Neural-network predictions for possibly hypothetical materials.

We ran ML-r2SCAN on InAl2ScMg2O8 (011) (space group P212121) and found that its surface energy is 1.6 J/m2.